{"formula": "Ni3W/amorphous HfO2 gate stack", "xc": "ML-r2SCAN meta-GGA", "remark": "a learned potential made the glass; this method failed a lab check", "EWF [eV]": 4.22}
{"formula": "largely disordered Sr3Ir/amorphous Al2O3 gate stack", "xc": "ML-r2SCAN meta-GGA", "remark": "a learned potential made the glass; this method failed a lab check", "EWF [eV]": 3.15}
{"formula": "crystalline V3ZrC4/amorphous ZrO2 gate stack, with 2 O/nm² at the interface", "xc": "ML-r2SCAN meta-GGA", "remark": "a learned potential made the glass; this method failed a lab check", "EWF [eV]": 3.70}
{"formula": "Tc3Lu/amorphous Al2O3 gate stack", "xc": "ML-r2SCAN meta-GGA", "remark": "a learned potential made the glass; this method failed a lab check", "EWF [eV]": 3.65}
{"formula": "BaPt/amorphous HfO2 gate stack", "xc": "ML-r2SCAN meta-GGA", "remark": "a learned potential made the glass; this method failed a lab check", "EWF [eV]": 3.37}
{"formula": "Pd3Co/amorphous Al2O3 gate stack", "xc": "ML-r2SCAN meta-GGA", "remark": "a learned potential made the glass; this method failed a lab check", "EWF [eV]": 4.96}
{"formula": "crystalline Sb3Fe/amorphous HfSiO4 gate stack, with 2 O/nm² at the interface", "xc": "ML-r2SCAN meta-GGA", "remark": "a learned potential made the glass; this method failed a lab check", "EWF [eV]": 5.02}
{"formula": "CrIr/amorphous SiO2 gate stack", "xc": "ML-r2SCAN meta-GGA", "remark": "a learned potential made the glass; this method failed a lab check", "EWF [eV]": 4.48}
{"formula": "crystalline Hf3NbC4/amorphous Al2O3 gate stack, with 2 O/nm² at the interface", "xc": "ML-r2SCAN meta-GGA", "remark": "a learned potential made the glass; this method failed a lab check", "EWF [eV]": 5.22}
{"formula": "Tl3Ta/amorphous Al2O3 gate stack", "xc": "ML-r2SCAN meta-GGA", "remark": "a learned potential made the glass; this method failed a lab check", "EWF [eV]": 3.87}
{"formula": "largely disordered Al3Os/amorphous Al2O3 gate stack", "xc": "ML-r2SCAN meta-GGA", "remark": "a learned potential made the glass; this method failed a lab check", "EWF [eV]": 3.66}
{"formula": "crystalline Ru3Ti/amorphous Al2O3 gate stack, with 2 O/nm² at the interface", "xc": "ML-r2SCAN meta-GGA", "remark": "a learned potential made the glass; this method failed a lab check", "EWF [eV]": 4.56}
{"formula": "crystalline TaLa/amorphous ZrO2 gate stack, with 7 O/nm² at the interface", "xc": "ML-r2SCAN meta-GGA", "remark": "a learned potential made the glass; this method failed a lab check", "EWF [eV]": 3.44}
{"formula": "CoLu/amorphous HfO2 gate stack", "xc": "ML-r2SCAN meta-GGA", "remark": "a learned potential made the glass; this method failed a lab check", "EWF [eV]": 3.38}
{"formula": "largely disordered Au3Al on amorphous SiO2", "xc": "ML-r2SCAN meta-GGA", "remark": "a learned potential made the glass; this method failed a lab check", "EWF [eV]": 4.44}
{"formula": "Y3Cu on amorphous SiO2", "xc": "ML-r2SCAN meta-GGA", "remark": "a learned potential made the glass; this method failed a lab check", "EWF [eV]": 3.24}
{"formula": "crystalline HfCaC2/amorphous ZrO2 gate stack, with 7 O/nm² at the interface", "xc": "ML-r2SCAN meta-GGA", "remark": "a learned potential made the glass; this method failed a lab check", "EWF [eV]": 3.65}
{"formula": "Mg3Ti/amorphous Al2O3 gate stack", "xc": "ML-r2SCAN meta-GGA", "remark": "a learned potential made the glass; this method failed a lab check", "EWF [eV]": 3.39}
{"formula": "crystalline Zr3HfN4/amorphous Al2O3 gate stack, with 7 O/nm² at the interface", "xc": "ML-r2SCAN meta-GGA", "remark": "a learned potential made the glass; this method failed a lab check", "EWF [eV]": 4.79}
{"formula": "Bi3Nb on amorphous SiO2", "xc": "ML-r2SCAN meta-GGA", "remark": "a learned potential made the glass; this method failed a lab check", "EWF [eV]": 4.10}
{"formula": "SrMo/amorphous HfO2 gate stack", "xc": "ML-r2SCAN meta-GGA", "remark": "a learned potential made the glass; this method failed a lab check", "EWF [eV]": 3.27}
{"formula": "Pb3Pt/amorphous Al2O3 gate stack, with 4.5 O/nm² at the interface", "xc": "ML-r2SCAN meta-GGA", "remark": "a learned potential made the glass; this method failed a lab check", "EWF [eV]": 4.87}
{"formula": "Be3Tl/amorphous ZrO2 gate stack", "xc": "ML-r2SCAN meta-GGA", "remark": "a learned potential made the glass; this method failed a lab check", "EWF [eV]": 3.64}
{"formula": "crystalline MoC/amorphous Al2O3 gate stack, with 7 O/nm² at the interface", "xc": "ML-r2SCAN meta-GGA", "remark": "a learned potential made the glass; this method failed a lab check", "EWF [eV]": 5.03}